All values below are estimates from a machine-learned model of what the named method would give, not calculations or measurements. Some random noise has been added.

The ML-predicted r²SCAN prediction for the dopant segregation energy (positive if the dopant prefers the semiconductor interior to every interface site) of the titanium disilicide/germanium(110) heterointerface hosting interstitial Li (remark: an idealized interface) is about -1.3 eV.
Evaluating the complex binding energy (neutral defects, energy released on pairing) for As substituting for Se next to Si substituting for Zn in ZnSe with ML-predicted HSE gives 3.48 eV.
Checked the ML-predicted HSE pairing energy (neutral pair from neutral constituents, positive if bound) for a nearest-neighbor Zr_Si–Au_Si pair in zinc-blende SiGe (long-range-ordered alloy) and got 0.95 eV.
The interfacial segregation energy that ML-predicted r²SCAN assigns to Ru at an interstitial site placed at the ytterbium-on-germanium(111) interface (remark: an idealized interface) is about -2.0 eV.
